Neural-network predictions for real and hypothetical materials (not simulated directly)

When β-Al1.25Ga0.75O3/β-Al1.5In0.5O3 on β-AlIn0.25Ga0.75O3(001) is calculated with an ML model of a dielectric-dependent hybrid with spin–orbit coupling (remark: this method failed a lab check), the hole barrier from the first layer into the second is 0.0 eV.
When the La0.5Y0.5ScO3/Ba0.5Pb0.5ZrO3 heterojunction grown on LaInO3(001) is calculated with an ML model of a dielectric-dependent hybrid with spin–orbit coupling (remark: this method failed a lab check), the hole barrier from the first layer into the second is -0.5 eV.
When β-Al0.5Ga1.5O3/β-AlIn0.5Ga0.5O3 on β-Al1.25Ga0.75O3(001) is calculated with an ML model of a dielectric-dependent hybrid with spin–orbit coupling (remark: this method failed a lab check), the hole barrier from the first layer into the second is -0.1 eV.
We ran an ML model of a dielectric-dependent hybrid with spin–orbit coupling on the La0.5Bi0.5LuO3/BiSc0.25Lu0.75O3 heterojunction grown on NaTa0.75Nb0.25O3(001) (remark: this method failed a lab check) and found that its hole barrier from the first layer into the second is 0.0 eV.
When the KNbO3/La0.5Y0.5ScO3 heterojunction grown on AgTaO3(001) is calculated with an ML model of a dielectric-dependent hybrid with spin–orbit coupling (remark: this method failed a lab check), the hole barrier from the first layer into the second is 0.0 eV.
When the Ba0.5Ca0.5TiO3/PbSnO3 heterojunction grown on NdScO3(001) is calculated with an ML model of a dielectric-dependent hybrid with spin–orbit coupling (remark: this method failed a lab check), the hole barrier from the first layer into the second is -0.3 eV.
We ran an ML model of a dielectric-dependent hybrid with spin–orbit coupling on the β-Al1.5Ga0.5O3/β-In0.25Ga1.75O3 heterojunction grown on β-Ga2O3(010) (remark: this method failed a lab check) and found that its hole barrier from the first layer into the second is -0.1 eV.
When the β-Al0.25Ga1.75O3/β-Al0.75In0.5Ga0.75O3 heterojunction grown on β-In0.25Ga1.75O3(010) is calculated with an ML model of a dielectric-dependent hybrid with spin–orbit coupling (remark: this method failed a lab check), the hole barrier from the first layer into the second is 0.0 eV.
When the PbHfS3/LaScO3 heterojunction grown on La0.5Bi0.5ScO3(001) is calculated with an ML model of a dielectric-dependent hybrid with spin–orbit coupling (remark: this method failed a lab check), the hole barrier from the first layer into the second is 0.6 eV.
When the YGaO3/NaSbO3 heterojunction grown on LaGaO3(001) is calculated with an ML model of a dielectric-dependent hybrid with spin–orbit coupling (remark: this method failed a lab check), the hole barrier from the first layer into the second is 0.6 eV.
We ran an ML model of a dielectric-dependent hybrid with spin–orbit coupling on the β-Al1.25In0.5Ga0.25O3/β-In0.25Ga1.75O3 heterojunction grown on β-Ga2O3(010) (remark: this method failed a lab check) and found that its hole barrier from the first layer into the second is -0.1 eV.
We ran an ML model of a dielectric-dependent hybrid with spin–orbit coupling on BaHf0.75Ge0.25O3/Ba0.5Ca0.5SnO3 on Ba0.5Ca0.5TiO3(001) (remark: this method failed a lab check) and found that its hole barrier from the first layer into the second is 0.5 eV.
We ran an ML model of a dielectric-dependent hybrid with spin–orbit coupling on the SrSnO3/AgTaO3 heterojunction grown on BiAl0.25Sc0.75O3(001) (remark: this method failed a lab check) and found that its hole barrier from the first layer into the second is -1.3 eV.
We ran an ML model of a dielectric-dependent hybrid with spin–orbit coupling on the NaSbO3/Ca0.5Pb0.5Hf0.25Ge0.75O3 heterojunction grown on GdScO3(001) (remark: this method failed a lab check) and found that its hole barrier from the first layer into the second is -1.7 eV.
We ran an ML model of a dielectric-dependent hybrid with spin–orbit coupling on NaTa0.25Nb0.75O3/KTa0.5Nb0.5O3 on PrScO3(001) (remark: this method failed a lab check) and found that its hole barrier from the first layer into the second is 0.1 eV.
When KNbO3/Ba0.5Sr0.5TiO3 on Ba0.5Sr0.5Sn0.5Ge0.5O3(001) is calculated with an ML model of a dielectric-dependent hybrid with spin–orbit coupling (remark: this method failed a lab check), the hole barrier from the first layer into the second is -0.2 eV.